These calculated values have been blurred a little, so none is exact

At the approximate HSE06 level, the C_O-Si_Al complex in α-Al2O3 shows a thermodynamic -1/-3 level above the valence band of 7.34 eV.

According to approximate HSE06, Al on Ga's site next to Ca on Ga's site in monoclinic Ga2O3 has a ε(0/-1) above the valence band maximum of 0.35 eV.

According to approximate HSE06, indium on the gallium site next to a missing nitrogen atom in wurtzite GaN (P63mc) has a transition level for +3/+2 relative to the VBM of 0.21 eV.

According to approximate HSE06, a single F atom replacing C in the first coordination shell of C on the Si sublattice in 4H-SiC has a ε(+3/+2) above the valence band maximum of 1.16 eV.

At the approximate HSE06 level, W on the Hf sublattice immediately neighbouring Ca on the Hf sublattice in monoclinic HfO2 (remark: the host may rearrange around Ca_Hf–W_Hf(+2)) shows an energy of the +2/0 transition above the valence band top of 0.88 eV.